# Predictions of a model fitted to DFT for known or invented materials

monoclinic Al$_2$Au$_8$Se in C2/m, no. 12; ML-r2SCAN; cohesive energy with spin-orbit coupling: 3.64 eV/atom
tetragonal SnZn$_2$Sr$_5$ in I4/mcm, no. 140; ML-r2SCAN; cohesive energy with spin-orbit coupling: 2.24 eV/atom
hexagonal HfP in P6$_3$/mmc, no. 194; ML-r2SCAN+rVV10; cohesive energy with spin-orbit coupling: 6.36 eV/atom
TiPd3Cu2 in P-3m1; ML-r2SCAN; cohesive energy with spin-orbit coupling: 4.53 eV/atom
Mn2Al2NiAgPdRh in Cmmm; ML-r2SCAN; cohesive energy with spin-orbit coupling: 4.33 eV/atom
orthorhombic Tl$_2$K$_3$Br$_5$ in Pbca, no. 61; ML-r2SCAN+rVV10; cohesive energy with spin-orbit coupling: 2.80 eV/atom
orthorhombic MgAg$_2$GeS$_4$ in Pmn2$_1$, no. 31; ML-r2SCAN; cohesive energy with spin-orbit coupling: 3.53 eV/atom
Sr2SbZnN in P21/m; ML-r2SCAN; cohesive energy with spin-orbit coupling: 3.42 eV/atom
Cr8PdW3O26 in C2/m; ML-r2SCAN+rVV10; cohesive energy with spin-orbit coupling: 5.63 eV/atom
cubic PtYCa$_2$O$_6$ in Fm-3m, no. 225; ML-r2SCAN; cohesive energy with spin-orbit coupling: 5.48 eV/atom
HfNa5O2 in Pbam; ML-r2SCAN; cohesive energy with spin-orbit coupling: 3.34 eV/atom
hexagonal MgHf$_6$Sb$_2$ in P-62m, no. 189; ML-r2SCAN; cohesive energy with spin-orbit coupling: 5.05 eV/atom
rhombohedral Al$_2$Ir$_3$Zr$_3$ in R3m, no. 160; ML-r2SCAN; cohesive energy with spin-orbit coupling: 6.35 eV/atom
orthorhombic Sn$_3$ZnBa$_2$ in Fmmm, no. 69; ML-r2SCAN; cohesive energy with spin-orbit coupling: 3.08 eV/atom
rhombohedral PtPdY$_2$La$_4$C$_2$ in R-3m, no. 166; ML-r2SCAN; cohesive energy with spin-orbit coupling: 5.33 eV/atom
hexagonal Rb2LiAs in P6_3/mmc; ML-r2SCAN+rVV10; cohesive energy with spin-orbit coupling: 2.13 eV/atom
Sc42Ga5AgBi15Sb7 in P4mm; ML-r2SCAN; cohesive energy with spin-orbit coupling: 3.96 eV/atom
orthorhombic ordered KBr$_{0.75}$Cl$_{0.25}$ in Cmmm, no. 65; ML-r2SCAN+rVV10; cohesive energy with spin-orbit coupling: 3.19 eV/atom
Y2Au3Ca in P63/mmc; ML-r2SCAN; cohesive energy with spin-orbit coupling: 4.38 eV/atom
tetragonal Be$_{12}$In in I4/mmm, no. 139; ML-r2SCAN; cohesive energy with spin-orbit coupling: 3.57 eV/atom
HfCoRhPt in I4/mmm; ML-r2SCAN; cohesive energy with spin-orbit coupling: 6.03 eV/atom
rhombohedral RuNiF$_2$ in R3m, no. 160; ML-r2SCAN; cohesive energy with spin-orbit coupling: 4.29 eV/atom
hexagonal ZrRh$_2$Sb in P6$_3$/mmc, no. 194; ML-r2SCAN; cohesive energy with spin-orbit coupling: 5.47 eV/atom
monoclinic Sn$_2$Al$_3$La in C2/m, no. 12; ML-r2SCAN; cohesive energy with spin-orbit coupling: 3.66 eV/atom
monoclinic Sn$_2$Ni$_2$ScLa in Pm, no. 6; ML-r2SCAN; cohesive energy with spin-orbit coupling: 4.53 eV/atom
orthorhombic Au$_2$PdHf in Pmmn, no. 59; ML-r2SCAN; cohesive energy with spin-orbit coupling: 4.99 eV/atom
H32C14N4O7 in Cmce; ML-r2SCAN+rVV10; cohesive energy with spin-orbit coupling: 4.32 eV/atom
orthorhombic CuPtAl in Pmmn, no. 59; ML-r2SCAN; cohesive energy with spin-orbit coupling: 4.84 eV/atom
hexagonal Sn$_2$Cr$_6$S in P-62m, no. 189; ML-r2SCAN; cohesive energy with spin-orbit coupling: 3.41 eV/atom
cubic Ni$_4$PtTi in F-43m, no. 216; ML-r2SCAN; cohesive energy with spin-orbit coupling: 5.11 eV/atom
orthorhombic CuPd$_6$V$_2$ in Fmmm, no. 69; ML-r2SCAN; cohesive energy with spin-orbit coupling: 4.48 eV/atom
monoclinic IrGeTe in P2$_1$/c, no. 14; ML-r2SCAN; cohesive energy with spin-orbit coupling: 4.47 eV/atom